compound	space group	functional	bulk modulus [GPa]
Y3Zn12CrPt4	Pmmm	ML-r2SCAN	112
Pt$_{6}$Ru$_{4}$Pd$_{40}$Re$_{2}$Fe$_{3}$	P-6m2	ML-r2SCAN	207
ordered Sr$_{0.5}$Ca$_{1.5}$Ni$_{2}$As	C2/c	ML-r2SCAN	64
CaPdAl3	Pnma	ML-r2SCAN	80
Sr3Lu2Si3O12	Ia-3d	ML-r2SCAN	131
PaCuBa$_{2}$S$_{5}$	Pm	ML-r2SCAN+rVV10	52
Pt$_{9}$Pd$_{7}$Ta$_{2}$	C2/m	ML-r2SCAN+D4	245
ZrEr$_{2}$Si	P4/mmm	ML-r2SCAN	75
AlGaAuZr	Pmmm	ML-r2SCAN	127
Sn$_{3}$Te$_{2}$Se	C2/c	ML-r2SCAN+rVV10	46.6
Bi$_{4}$Sm$_{3}$LaCa$_{4}$O$_{16}$	P-1	ML-LDA	83
Ti6CS2	C2/m	ML-r2SCAN	155
TmCr4P2	P42/mnm	ML-r2SCAN	102
V$_{2}$PrAcO$_{6}$	Pmm2	ML-r2SCAN+U	177
Sr2ZnNi3P4	P-4m2	ML-r2SCAN	103
Y$_{10}$Sc$_{3}$C$_{2}$	R-3m	ML-r2SCAN	50.4